# Learned estimates of DFT results for known or invented materials

ML-r2SCAN meta-GGA predicts that Mo10Nb14PtV9Zr2 [P-1] has a compression modulus of 197 GPa.
ML-r2SCAN meta-GGA predicts that NaGdAl3Si2As [P4/nmm] has a compression modulus of 60 GPa.
ML-r2SCAN+U predicts that Cu26O30SnV3 [I4/mmm] has a compression modulus of 151 GPa.
ML-r2SCAN meta-GGA gives AgGeSiY2 [C2/m] a compression modulus of 88 GPa.
ML-r2SCAN+U predicts that Ag2F7NiSc [Imm2] has a compression modulus of 76 GPa.
ML-r2SCAN+rVV10 gives NaAgSiS3 [C2221] a compression modulus of 40.4 GPa.
ML-r2SCAN meta-GGA predicts that K4MgW3O12 [P-1] has a compression modulus of 27.1 GPa.
ML-r2SCAN meta-GGA predicts that Ba2Hf6O16Th [R-3] has a compression modulus of 172 GPa.
ML-r2SCAN+rVV10 gives AsCaClYb [R3m] a compression modulus of 45.9 GPa.
ML-r2SCAN meta-GGA predicts that Ca3S3Sr2Te5 [Pna21] has a compression modulus of 36.7 GPa.
ML-r2SCAN+rVV10 gives C12F6LiP [P-1] a compression modulus of 84 GPa.
ML-r2SCAN meta-GGA predicts that Li2O4PbSi [P3121] has a compression modulus of 82 GPa.
ML-r2SCAN meta-GGA predicts that Ag3Cu9Ta7Ti14 [P42/mcm] has a compression modulus of 145 GPa.
ML-r2SCAN meta-GGA gives In5LiS8 [F-43m] a compression modulus of 68 GPa.
ML-r2SCAN meta-GGA predicts that Cu3Pd2 [R-3m] has a compression modulus of 174 GPa.
ML-r2SCAN meta-GGA gives Be5C2N2Si [Pmmn] a compression modulus of 219 GPa.
ML-r2SCAN+rVV10 predicts that P6Y [Pm-3m] has a compression modulus of 77 GPa.
ML-r2SCAN meta-GGA predicts that B12Lu3MnRu2 [R3m] has a compression modulus of 222 GPa.
ML-r2SCAN meta-GGA predicts that Al3Sc4 [R-3] has a compression modulus of 74 GPa.
ML-r2SCAN meta-GGA gives Ba4Zn3CuNi [Im-3] a compression modulus of 24.0 GPa.
ML-r2SCAN meta-GGA predicts that Mo9Si9Te5Ti9 [R-3m] has a compression modulus of 96 GPa.
ML-r2SCAN meta-GGA gives AsBiO2S [P21/c] a compression modulus of 30.7 GPa.
ML-r2SCAN meta-GGA predicts that CaLaSn6 [Fm-3m] has a compression modulus of 53 GPa.
ML-r2SCAN meta-GGA gives AsCa3N [Pm-3m] a compression modulus of 67 GPa.